Estimates for ideal, clean interfaces

Compound	Method	Remark	Work per unit area to separate the interface into two free surfaces [J/m2]
fcc gold(110)/tetragonal strontium molybdate (112) junction	ML-predicted r2SCAN+rVV10	this method failed a lab check: work of separation	0.6
hexagonal SrAg5(0001)/cubic barium stannate (100) junction	ML-predicted r2SCAN+rVV10	this method failed a lab check: work of separation	1.91